Estimates for ideal, clean interfaces

Fm-3m LaTe(100) on top of P4_2/mnm RuO2(100) / ML-r2SCAN+rVV10 / work of separation 2.93 J/m²
I4/mmm La2BiO2(103) on Fm-3m TiN(100) / ML-r2SCAN+rVV10 / work of separation 1.11 J/m²
film of Ca(111) on MgAl2O4(001) / ML-r2SCAN+rVV10 (remark: this method failed a lab check: a work of adhesion's change between two substrates) / work of separation 0.59 J/m²
Pm-3m SrMg(100) on top of Pm-3m AuZn(100) / ML-r2SCAN+rVV10 / work of separation 2.63 J/m²
I4_1/a SrMoO4(001) on top of F-43m ZnSe(100) / ML-r2SCAN+rVV10 / work of separation 0.76 J/m²
P21/m Pt6Si5(001) on Pm-3m K3OI(100) / ML-r2SCAN+rVV10 (remark: this method failed a lab check: work of separation) / work of separation 1.69 J/m²
Fm-3m Fe3Si(111) on top of I4/mcm KN3(100) / ML-r2SCAN+rVV10 (remark: this method failed a lab check: work of separation) / work of separation 0.92 J/m²
Fm-3m ZrO2(110) on P-4m2 CdZnTe2(112) [zincblende (110)] / ML-r2SCAN+rVV10 / work of separation 0.74 J/m²
Pm-3m TiIr3(110) on top of Cc Cu2SiSe3(010) / ML-r2SCAN+rVV10 (remark: this method failed a lab check: work of separation) / work of separation 3.15 J/m²
I4/mmm In(001) on Pnma IrSi(101) / ML-r2SCAN+rVV10 / work of separation 1.91 J/m²
Pm-3m LuMg(110) on P63/mmc TiSe(10-10) / ML-r2SCAN+rVV10 / work of separation 1.85 J/m²
Fm-3m ScSb(100) on top of P2_13 OsSi(100) / ML-r2SCAN+rVV10 (remark: this method failed a lab check: work of separation) / work of separation 2.45 J/m²
P6/mmm La10Si8O3(10-10) on top of P6_3/mmc Ti3Al(10-10) / ML-r2SCAN+rVV10 / work of separation 2.82 J/m²
P-6m2 WC(10-11) on R-3m KSmS2(0001) / ML-r2SCAN+rVV10 (remark: this method failed a lab check: work of separation) / work of separation 0.37 J/m²
P6_3/mmc Os(0001) on top of P-4m2 AlInP2(112) [zincblende (110)] / ML-r2SCAN+rVV10 (remark: this method failed a lab check: work of separation) / work of separation 3.07 J/m²
Pnma Cs2S(100) on Cmc21 Y3GaO6(110) / ML-r2SCAN+rVV10 / work of separation 0.67 J/m²
Pm-3m YZn(100) on Pnma BaI2(100) / ML-r2SCAN+rVV10 (remark: this method failed a lab check: work of separation) / work of separation 0.66 J/m²
film of Li(110) on Pd-terminated PdCoO2(0001) / ML-r2SCAN+rVV10 (remark: this method has passed no lab check, and failed one on pairs that react) / work of separation 3.11 J/m²
P-6m2 WN(0001) on top of Pm-3n W(110) / ML-r2SCAN+rVV10 / work of separation 6.66 J/m²
Cmcm HfGe2(010) on top of Pnma Ca2Si(001) / ML-r2SCAN+rVV10 (remark: this method failed a lab check: work of separation) / work of separation 1.64 J/m²
Fm-3m Co2MnAl(100) on top of Fm-3m Li2O(111) / ML-r2SCAN+rVV10 (remark: this method failed a lab check: work of separation) / work of separation 0.96 J/m²
Pnma PtGe(001) on top of P31c Si3N4(10-10) / ML-r2SCAN+rVV10 (remark: this method failed a lab check: work of separation) / work of separation 2.14 J/m²
Pnma PtGe(011) on R-3m TlErS2(0001) / ML-r2SCAN+rVV10 (remark: this method failed a lab check: work of separation) / work of separation 0.38 J/m²
Im-3m W(100) on top of P-3m1 BaMg2As2(0001) / ML-r2SCAN+rVV10 (remark: this method failed a lab check: work of separation) / work of separation 2.43 J/m²
Fm-3m Al(111) on top of I4/mmm Hf3Te2(001) / ML-r2SCAN+rVV10 / work of separation 0.42 J/m²
Pnna BiNbO4(010) on top of F-43m GaP(110) / ML-r2SCAN+rVV10 / work of separation 0.43 J/m²
Fm-3m Al(100) on P-3m1 La2O2S(01-11) / ML-r2SCAN+rVV10 (remark: this method failed a lab check: work of separation) / work of separation 0.89 J/m²
P6_3/mcm Zr5Si3(10-11) on top of I4/mcm CuAl2(101) / ML-r2SCAN+rVV10 / work of separation 3.56 J/m²
P6_222 NbGe2(10-10) on top of Fm-3m PaN(100) / ML-r2SCAN+rVV10 / work of separation 2.45 J/m²
C2/m Ni3Sn4(001) on Pm-3m VTc(100) / ML-r2SCAN+rVV10 / work of separation 3.51 J/m²
film of Al(111) on WB(112) / ML-r2SCAN+rVV10 (remark: this method has passed no lab check, and failed one on pairs that react) / work of separation 2.93 J/m²
C2/m Lu2Si2O7(110) on top of P4/mmm K2PtCl4(111) / ML-r2SCAN+rVV10 / work of separation 0.44 J/m²